Machine-learning estimates, not calculations

ML-HSE06 hybrid DFT run on wurtzite GaN (P63mc), Ag on Ga's site next to O on N's site (remark: shallow levels aren't counted) finished: trap level Et − Ev (1+/0) = 0.33 eV
estimated HSE06 hybrid DFT run on wurtzite BeO (P6_3mc), Be-site Ge neighboring Be-site W (GeBe–WBe) (remark: shallow levels aren't counted) finished: trap level Et − Ev (5+/4+) = 0.89 eV
estimated HSE06 hybrid DFT run on antiferrodistortive TiSrO3, Ti-site Ta neighboring the Mn interstitial (Ta_Ti–Mn_i) (remark: shallow levels aren't counted) finished: trap level Et − Ev (4+/3+) = 1.55 eV
estimated HSE06 hybrid DFT run on zinc-blende GaAs (F-43m), Re on Ga's site next to a vacancy of Ga (remark: shallow levels aren't counted) finished: trap level Et − Ev (1-/2-) = 1.03 eV
estimated HSE06 hybrid DFT run on monoclinic ZrO2 (P21/c), Ga on Zr's site next to interstitial vanadium (V, which isn't a vacancy) (remark: shallow levels aren't counted) finished: trap level Et − Ev (2-/3-) = 5.2 eV
ML-HSE06 hybrid DFT run on ZrSiO4 (I4_1/amd), Si-site Be neighboring the Be interstitial (Be_Si–Be_i) (remark: shallow levels aren't counted) finished: trap level Et − Ev (2+/1+) = 0.45 eV
estimated HSE06 hybrid DFT run on β-Ga2O3 (C2/m), C on Ga's site next to a vacancy of O (remark: shallow levels aren't counted) finished: trap level Et − Ev (3+/1+) = 2.87 eV
estimated HSE06 hybrid DFT run on 4H-SiC (P63mc), Ga on C's site next to P on C's site (remark: shallow levels aren't counted) finished: trap level Et − Ev (2+/1+) = 0.31 eV
ML-predicted HSE06 hybrid DFT run on fluorite cerium dioxide, complex of a Ge-for-Ce substitution and Cl at an interstitial site (remark: shallow levels aren't counted) finished: trap level Et − Ev (3+/2+) = 0.51 eV
ML-HSE06 hybrid DFT run on B1 MgO, Mg-site Fe neighboring the C interstitial (Fe_Mg–C_i) (remark: shallow levels aren't counted) finished: trap level Et − Ev (4+/3+) = 1.01 eV
ML-predicted HSE06 hybrid DFT run on ZrHfO4 (Pc), Zr-site Li neighboring a vacant Zr site (LiZr–VZr), ordered mixed crystal (remark: shallow levels aren't counted) finished: trap level Et − Ev (3-/4-) = 2.11 eV
surrogate HSE06 hybrid DFT run on CuAu-I ordered GaInAs2, Ga-site Si neighboring the Mn interstitial (Si_Ga–Mn_i), ordered mixed crystal (remark: shallow levels aren't counted) finished: trap level Et − Ev (2+/1+) = 0.18 eV
ML-estimated HSE06 hybrid DFT run on wurtzite AlN (P63mc), As on N's site next to Si on Al's site (remark: shallow levels aren't counted) finished: trap level Et − Ev (3+/2+) = 0.07 eV
surrogate HSE06 hybrid DFT run on Si2N2O (Cmc21), interstitial Cr next to interstitial Li (remark: shallow levels aren't counted) finished: trap level Et − Ev (2+/1+) = 2.54 eV
ML-predicted HSE06 hybrid DFT run on alpha-quartz SiO2, Si-site P neighboring the Cr interstitial (P_Si–Cr_i) (remark: shallow levels aren't counted) finished: trap level Et − Ev (1+/0) = 5.28 eV
estimated HSE06 hybrid DFT run on molybdenite (MoS2) (P6_3/mmc), Mo-site Al neighboring the O interstitial (Al_Mo–O_i) (remark: shallow levels aren't counted) finished: trap level Et − Ev (1-/2-) = 0.71 eV
surrogate HSE06 hybrid DFT run on zinc-blende GaP (F-43m), Ga-site Li neighboring a vacant P site (LiGa–VP) (remark: shallow levels aren't counted) finished: trap level Et − Ev (1+/1-) = 0.7 eV
surrogate HSE06 hybrid DFT run on beta-Si3N4 (P63/m), Sr on Si's site next to interstitial N (remark: shallow levels aren't counted) finished: trap level Et − Ev (3-/5-) = 4.64 eV
ML-estimated HSE06 hybrid DFT run on diamond cubic Si (Fd-3m), Te on Si's site next to interstitial Cu (remark: shallow levels aren't counted) finished: trap level Et − Ev (1+/0) = 1.01 eV
surrogate HSE06 hybrid DFT run on BN (F-43m), C on N's site next to F on N's site (remark: shallow levels aren't counted) finished: trap level Et − Ev (0/1-) = 4.61 eV
estimated HSE06 hybrid DFT run on corundum (Al2O3), Al-site Re neighboring a vacant O site (ReAl–VO) (remark: shallow levels aren't counted) finished: trap level Et − Ev (1-/2-) = 6.84 eV
ML-estimated HSE06 hybrid DFT run on zinc-blende InP, P-site Ga neighboring P-site Se (GaP–SeP) (remark: shallow levels aren't counted) finished: trap level Et − Ev (2+/1+) = 0.26 eV
ML-HSE06 hybrid DFT run on monoclinic HfO2 (P21/c), vacancy of O next to interstitial Na (remark: shallow levels aren't counted) finished: trap level Et − Ev (3+/1+) = 3.44 eV
estimated HSE06 hybrid DFT run on ZnGaInO4 (P2/m), Zn-site Sr neighboring a Zn antisite on the Ga site (SrZn–ZnGa), ordered mixed crystal (remark: shallow levels aren't counted) finished: trap level Et − Ev (1+/0) = 0.3 eV